Estimates, from a fitted model

Columns: ML-estimated melting point [kelvin]; ML-estimated mean atomic volume [Å³]; ML-estimated bulk modulus [gigapascals]
BaNdFe2As3: 1620 22.2 64
In2As: 670 25.2 49
KRb2ZrCl7: 906 30.6 15
HfCd2S4: 1435 23.0 67
BaSr14Fe2H20O2F12: 1187 14.49 49
CoC2: 1638 8.31 260
Rb3LiNdAuI10: 716 41.5 13
K2HgF4: 864 18.28 38